| crystal | space group | system | functional | result |
|---|---|---|---|---|
| TiCrMg$_{30}$O$_{32}$ | P4/mmm | - | ML-r²SCAN+U shifted to the HSE06 gap | birefringence at long wavelengths 0.0062 |
| MnSrSiO$_{5}$ | P6$_{3}$/mmc | - | ML-r²SCAN+U | magnetisation 0.001 T |
| Al$_{2}$MgSe$_{2}$S$_{2}$ | R$\bar{3}$m | 300 K | ML-r²SCAN+rVV10 | four phonon percent of heat carrying phonons scattering 7.0 |
| InIr$_{6}$Sc$_{5}$ | Immm | - | ML-DFT-r2SCAN | absorption of a small sphere in water (400 to 700 nm) 19.9 μm²/μm³ |